Estimates for ideal, clean interfaces

formula, method, remark, work of separation W_sep [J m-2]
film of CoAl2O4 (111) on WSe2 (0001), ML-r2SCAN+rVV10, -, 0.34
film of FeNi (001) on Zr (10-10), ML-r2SCAN+rVV10, -, 3.65
film of MgPd (111) on TbZn (110), ML-r2SCAN+rVV10, -, 2.62
film of TiB (210) on InP (110), ML-r2SCAN+rVV10, this method failed a lab check: work of separation, 1.98
film of cubic GeTe (100) on cubic CuI (100), ML-r2SCAN+rVV10, -, 0.49
film of Co2MnGa (110) on InGaO3 (11-20), ML-r2SCAN+rVV10, this method failed a lab check: work of separation, 2.08
film of Ni3Sn4 (100) on PrN (100), ML-r2SCAN+rVV10, this method failed a lab check: work of separation, 2.08
Fm-3m Cu(111) on I4/mmm Ba2SnO4(001), ML-r2SCAN+rVV10, this method failed a lab check: work of separation, 0.67
P4/mmm FePt(101) on P-3m1 Ag2F(10-10), ML-r2SCAN+rVV10, -, 1.75
film of CoSn (20-21) on TiSe2 (0001), ML-r2SCAN+rVV10, -, 0.84
film of Nd2O3 (0001) on cubic ZnS (111)B, ML-r2SCAN+rVV10, -, 0.73
film of Nb3Se4 (10-10) on Ni3Sn4 (20-1), ML-r2SCAN+rVV10, -, 1.42